Surrogate-model predictions

crystal; symmetry; system; theory; remark; transition level below conduction band (+2/+1) [eV]
HfO2; Pca21; Mn on Hf's site next to interstitial O; ML-DFT-HSE06; shallow levels aren't counted; 5.3